These calculated values have been blurred a little, so none is exact

| compound | space group | case | theory | remark | thermodynamic charge transition level (-3/-4) from the valence band [eV] |
|---|---|---|---|---|---|
| beta-Si3N4 | P63/m | titanium in place of one silicon atom beside substitutional silicon on the nitrogen sublattice | approximate HSE06 | some electrons of Si_N–Ti_Si(-3) may be the host's own; some electrons of Si_N–Ti_Si(-4) may be the host's own; Si_N–Ti_Si(-4) may not be converged | 5.32 |